Surrogate-model predictions for possibly hypothetical materials (not first-principles results)

We ran ML-HSE06 on the (11-1) C2H8Br2CuN4 surface (C2/c) (from the bulk band edges) and found that its ionization energy is 6.93 eV.
We ran ML-r2SCAN on La6CoRh4Se6 (R3m) and found that its energy of formation is -1.52 eV/atom.
When Li migration by the interstitial mechanism in LiYS2 (I-42d) (charge: 1, path: the easiest) is calculated with ML-r²SCAN on a learned potential's paths, the migration barrier is 0.39 eV.
We ran ML-r²SCAN+rVV10 with HSE06 band edges on the rock-salt potassium fluoride (100)/monoclinic indium tantalate (010) heterointerface and found that its valence offset (film less substrate) is -2.00 eV.
When a Zr6FeAl2 contact on germanium(001) is calculated with ML-r²SCAN with HSE06 band edges (remark: this method failed a lab check), the electron barrier is 0.41 eV.
We ran ML-r²SCAN+rVV10 on the (01-12) Bi3AsSe3 surface (R3m) and found that its surface energy is 0.49 J/m2.
We ran ML-r2SCAN on the (0001) surface of BaPdTeO6 (P312) and found that its ionization energy is 3.52 eV.
We ran ML-PBEsol on the (201) MgNi2Zn2 surface (P4/mbm) and found that its work function is 4.38 eV.